Neural-network predictions for real and hypothetical materials (not simulated directly):

Ba2 Cs1 S5 U1 [Immm, No. 71]; ML-r2SCAN+rVV10; energy distance from the lowest conduction band to the next: 0.2 eV
CsRbSeS [P3m1]; ML-r2SCAN+rVV10; energy distance from the lowest conduction band to the next: 2.2 eV
BaGa2SiS6 [C2/c]; ML-r2SCAN+rVV10; energy distance from the lowest conduction band to the next: 0.3 eV
InNbO2F2 [Pca21]; ML-r2SCAN+rVV10; energy distance from the lowest conduction band to the next: 0.0 eV
Bi2 K1 Mo4 O16 Rb1 [R-3, No. 148]; ML-r2SCAN; energy distance from the lowest conduction band to the next: 0.0 eV
Ga4 I5 Na1 [I4/m, No. 87]; ML-r2SCAN+rVV10; energy distance from the lowest conduction band to the next: 0.3 eV
CsAgPbS2 [C2/m]; ML-r2SCAN+rVV10; energy distance from the lowest conduction band to the next: 0.6 eV
Ag1 Mo2 S8 Sc1 [P-3m1, No. 164]; ML-r2SCAN; energy distance from the lowest conduction band to the next: 0.1 eV
Al2 O5 Sr2 [Ima2, No. 46]; ML-r2SCAN+rVV10; energy distance from the lowest conduction band to the next: 1.8 eV
C6H10N8O12Ca [C2/c, No. 15]; ML-r2SCAN+rVV10; energy distance from the lowest conduction band to the next: 0.0 eV
Al1 Cd1 S1 Sb1 [Cc, No. 9]; ML-r2SCAN+rVV10; energy distance from the lowest conduction band to the next: 0.8 eV
Au1 Rh1 S2 [R-3m, No. 166]; ML-r2SCAN; energy distance from the lowest conduction band to the next: 1.8 eV